Estimated by a model fitted to DFT

Crystal & Functional & Remark & Ideal work of separation [J/m^2] \\
\hline
NdCd (100) on NdHg (100) & ML-predicted r2SCAN+rVV10 & - & 3.19 \\
R-3c LaCuO3(10-14) on Pm-3m TiTc(110) & ML-predicted r2SCAN+rVV10 & - & 5.37 \\
Fm-3m NaCl(110) on P-4m2 AlInP2(112) [zincblende (110)] & ML-predicted r2SCAN+rVV10 & - & 0.84 \\
Nb$_{3}$Si$_{2}$ (100) on CrO$_{2}$ (100) & ML-predicted r2SCAN+rVV10 & - & 3.35 \\
NaF (100) on KH (110) & ML-predicted r2SCAN+rVV10 & - & 0.32 \\
R-3m CaCN2(01-12) on P42/mnm CoF2(101) & ML-predicted r2SCAN+rVV10 & - & 0.8 \\
CoGa (110) on Bi$_{2}$Al$_{4}$O$_{9}$ (100) & ML-predicted r2SCAN+rVV10 & this method failed a lab check: work of separation & 0.45 \\
HfSi$_{2}$ (021) on Au (100) & ML-predicted r2SCAN+rVV10 & - & 2.61 \\
Sc(0001) on MgO(110) (rock salt structure) & ML-predicted r2SCAN+rVV10 & this method failed a lab check: a work of adhesion's change between two substrates & 2.44 \\
Rh(111) on GeO2(101) (rutile structure) & ML-predicted r2SCAN+rVV10 & this method failed a lab check: a work of adhesion's change between two substrates & 1.68 \\
Rh (111)–Mg-terminated aluminium diboride-type MgB$_{2}$ (0001) interface & ML-predicted r2SCAN+rVV10 & this method has passed no lab check, and failed one on pairs that react & 3.88 \\
Yb (110) on ScGe (111) & ML-predicted r2SCAN+rVV10 & - & 1.52 \\
Al (111) on CrO$_{2}$ (110) & ML-predicted r2SCAN+rVV10 & - & 2.68 \\
NaInS$_{2}$ (10-14) on tetragonal PbTiO$_{3}$ (100) & ML-predicted r2SCAN+rVV10 & - & 1.24 \\
Os (0001)–MnP-type NiSi (011) interface & ML-predicted r2SCAN+rVV10 & this method has passed no lab check, and failed one on pairs that react & 4.29 \\
Pm-3m MgPd(111) on Pm-3m Sc3InN(100) & ML-predicted r2SCAN+rVV10 & - & 2.83 \\
Sc (0001)–X2 oxyorthosilicate-type Y$_{2}$SiO$_{5}$ (001) interface & ML-predicted r2SCAN+rVV10 & this method failed a lab check: a work of adhesion's change between two substrates & 1.64 \\
ZnSb$_{2}$O$_{6}$ (100) on InI (010) & ML-predicted r2SCAN+rVV10 & - & 0.6 \\
CdAs$_{2}$O$_{6}$ (10-11) on Y$_{2}$GeO$_{5}$ (20-1) & ML-predicted r2SCAN+rVV10 & - & 1.42 \\
Nb$_{4}$N$_{5}$ (001) on TiN (100) & ML-predicted r2SCAN+rVV10 & - & 2.05 \\
I4/mcm Pt3Ge(101) on P-62m Pd2Si(0001) & ML-predicted r2SCAN+rVV10 & - & 3.18 \\
Sn (100)–matlockite-type BiOCl (001) interface & ML-predicted r2SCAN+rVV10 & this method failed a lab check: a work of adhesion's change between two substrates & 0.29 \\
Pm-3m HoRh(110) on Cmmm BiTi8O7(010) & ML-predicted r2SCAN+rVV10 & - & 2.25 \\
TiC (100) on CuGaO$_{2}$ (01-12) & ML-predicted r2SCAN+rVV10 & this method failed a lab check: work of separation & 1.8 \\
C2/m BaBiO3(10-1) on F-43m ZnTe(110) & ML-predicted r2SCAN+rVV10 & - & 1 \\
PtSi (011) on CrO$_{2}$ (101) & ML-predicted r2SCAN+rVV10 & - & 2.55 \\
I4/mcm Cr5B3(001) on Pm-3m YbIn(110) & ML-predicted r2SCAN+rVV10 & - & 3.18 \\
body-centered cubic W (110) on Ti$_{3}$Al (10-10) & ML-predicted r2SCAN+rVV10 & - & 4.85 \\
A15 W (100) on NbSe$_{2}$ (0001) & ML-predicted r2SCAN+rVV10 & - & 2.28 \\
Fm-3m ScS(100) on I4/mcm Ba3TiS5(001) & ML-predicted r2SCAN+rVV10 & this method failed a lab check: work of separation & 0.61 \\
La$_{2}$BiO$_{2}$ (101) on Al (110) & ML-predicted r2SCAN+rVV10 & - & 1.4 \\
Ti (0001) on CaP (10-10) & ML-predicted r2SCAN+rVV10 & this method failed a lab check: work of separation & 2.7 \\